formula, symmetry, case, theory, remark, result
Hg2TlCs3Te2S2, "P-1, #2", -, ML-r2SCAN+rVV10, -, shear elastic modulus 7 GPa
P63/mmc MoTe2(0001) on Fddd Sc2S3(001), -, -, ML-r2SCAN+rVV10 with HSE06 band edges, -, valence band step from the substrate to the film 0.5 eV
Cs2Li2P2Se6, C2/m, -, ML-r2SCAN+rVV10, -, E_f -0.9 eV atom⁻¹
InAs0.9375Sb0.0625/Zn0.75Cd0.25Se interface on a (110) MgSe substrate, -, -, ML-HSE06 with spin–orbit coupling, this method failed a lab check, conduction band step from the first layer to the second layer 0.4 eV
Ge2TeS6, "C2/m, #12", "Pm substitutional on Te (Pm_Te), in the growth environment that most promotes this defect", ML-r2SCAN+rVV10 with HSE06 band edges, further charges may be stable, formation energy with the Fermi level at midgap 0.8 eV
TiO2(112) [I4_1/amd]/rhombohedral TlSbTe2(10-14) interface, -, -, ML-r2SCAN+rVV10, this method failed a lab check, work of separation W_sep 0.3 J m-2
Ba3Sb2P4, "P2_1, #4", P antisite on the Ba site (P_Ba), ML-r2SCAN+rVV10 with HSE06 band edges, further charges may be stable, (+1/0) level relative to the valence band maximum 0.7 eV
Sr2BaS3, "P-3m1, #164", -, ML-GW (G0W0 from r2SCAN), -, predicted bandgap 4.1 eV
Ga3Cu2RbO6, "R-3m, #166", -, ML-r²SCAN, -, high-frequency dielectric constant ε∞ (r2SCAN) 4.7
Tl3Al on top of amorphous HfO2, -, -, ML-r²SCAN, a learned potential made the glass; this method failed a lab check, effective work function 3.6 eV
TiMg8Hf3O16(5-4-13), "R3, #146", -, ML-r²SCAN, -, IP 5.8 eV
Ta2B on top of 4H-SiC(000-1), -, -, ML-r2SCAN with HSE06 band edges, this method failed a lab check, electron injection barrier 1.3 eV
a-Al0.88Si0.08Y0.04O1.54, -, -, ML-r²SCAN, a learned potential made the glass, ε(0) 9
ZrSe homobilayer (parent space group 194), -, -, ML-r2SCAN+rVV10, this method failed a lab check, ideal work of separation 0.48 J m-2
ZrNp2Tl2Se6, "C2/m, #12", -, ML-r²SCAN, -, ion-clamped dielectric constant 9
C16Cl16O6, "P-1, #2", -, ML-r2SCAN+rVV10, -, average electron effective mass 5 mₑ
In0.6875Ga0.3125As/AlAs0.75Sb0.25 interface on a (001) In0.125Al0.875Sb substrate, -, -, ML-HSE06 with spin–orbit coupling, this method failed a lab check, conduction band step from the first layer to the second layer 0.9 eV
Fe4GdLaCs2O10, "Imma, #74", -, ML-r2SCAN+U, -, K0 109 GPa
Zr8Nb4Mg4C16F, "I4mm, #107", -, ML-r²SCAN, -, E_f -0.7 eV atom⁻¹
NaNbO3 (sodium niobium oxide), "Pbcm, #57", -, ML-r²SCAN, -, average electron effective mass 0.7 mₑ
CoAl(110) on a Bi2O3(010) substrate, -, -, ML-r2SCAN+rVV10, this method failed a lab check, work of separation W_sep 1.1 J m-2
Ge, I4/mmm, dilute Hf solute, ML-r²SCAN, -, solution energy relative to the elemental solute 0.3 eV
Ga2AuAgTe4, "I-42m, #121", -, ML-r2SCAN+rVV10, -, predicted bandgap 0.0 eV
Pd2Ga on top of AlAs(110), -, -, ML-r²SCAN, -, specific interfacial energy 0.8 J m-2
Pt2La(110), "Fd-3m, #227", -, ML-r²SCAN, -, r2SCAN-calculated hydrogen adsorption energy ΔE_H -0.9 eV
Al (aluminium), "Fm-3m, #225", (211)-oriented surface, ML-r2SCAN+rVV10, -, electron work function 4.2 eV
Tl dissolved in Cu at 750 K, -, -, ML-r²SCAN, -, Gibbs free energy of grain boundary segregation -0.7 eV
RhTe on top of 6H-SiC(0001), -, -, ML-r2SCAN with HSE06 band edges, this method failed a lab check, electron injection barrier 0.8 eV
AlGaAg2Te4, "I-4, #82", F substitutional on Te (F_Te), ML-DD-RSH-CAM, further charges may be stable, (0/−1) level relative to the valence band maximum 0.9 eV
"crystalline Rh on top of amorphous Al2O3, interfacial oxygen 2 nm⁻²", -, -, ML-r²SCAN, a learned potential made the glass, unrelaxed Wad 1.4 J m-2
V3Ir on top of BeTe(001), -, -, ML-r2SCAN with HSE06 band edges, this method failed a lab check, electron injection barrier 2.2 eV
ZnIr4Sr2Ge3, "P-4m2, #115", -, ML-r²SCAN, -, electrical resistivity at 300 K 34 μΩ-cm